Estimates, from a fitted model

Columns: ML-estimated c lattice parameter [ångströms]; ML-estimated thermal conductivity [W/(m K)]; ML-estimated coefficient of linear thermal expansion [ppm/K]; ML-estimated bulk modulus B [GPa]
Zr1.4Nb0.6C0.92 (P-3m1) is 11.2 23.7 5.7 151
CaIF (P4/nmm) is 8.6 2.31 26 24.2
Si3Ni0.94Cu1.06 (P-3m1) is 11.2 44.2 11 135
Ba0.94Co0.81Te1.1115Se0.0585O6 (P312) is 7.8 2.84 9 83
RbFe4EuP4 (P4/mmm) is 13.2 3.76 16 61
Ca2TbNbO6 (I4/m) is 9.0 2.24 9 143
V4Al1.8Zr3Sn0.2 (P63/mmc) is 8.0 7.1 9 124
Hf2Ge2Sn (P42/mnm) is 5.7 10.8 11 121
RbNa2 (P63/mmc) is 12.0 33.9 58 4.69
Ca2MgGe2O7 (P-421m) is 5.1 2.30 9 90
Cs(HfP)2 (I4/mmm) is 16.5 8.7 15 56
CoWF6 (R-3) is 14.3 2.66 20 21.8
Ca3Si3Au2 (P42/nnm) is 7.4 16.7 15 70
Ir0.75Pd0.25 (P63/mmc) is 5.6 105 7.6 302
Bi2Ca0.1MnSr0.9 (I4/mmm) is 15.8 10.2 18 37.5
LaBiTe (P4/nmm) is 9.7 11.4 15 60
DyBiO3 (P63/mcm) is 9.8 1.34 10 91
MoIrGe (P63/mmc) is 6.1 8.2 9 237
Sm2Ni1.93Cd0.8Rh0.2 (P4/mbm) is 4.42 14.8 14 72
Li2Cs4TiGe4O13 (P4nc) is 8.4 1.15 15 51
Li2NaGaF6 (R-3m) is 17.2 2.77 25 52
Au0.02Mn0.98Ti12 (I4/mmm) is 6.6 10.7 10 108
Nb2GaAs (P63/mmc) is 11.4 16.3 9 152
SrGdZn2O5 (P4/nmm) is 10.5 2.11 12 121
Cs2In6Si3Te14 (P-3m1) is 11.7 0.52 18 18.7
KMnSe2 (I-4m2) is 13.2 1.88 20 27.9
Er0.8Gd0.2Ga8Cu4 (I4/mmm) is 8.5 23.3 17 104
AuB2Mo2Ti (P63/mmc) is 7.5 23.6 7.4 252
Li2BaCr2O8 (R-3m) is 19.2 2.48 19 48.5
HfH2O (I-4) is 6.6 6.4 11 133
KSrP3O9 (P-6c2) is 9.9 1.40 15 47.8
Sr3Al3Sb5 (R-3c) is 13.2 1.88 13 40.9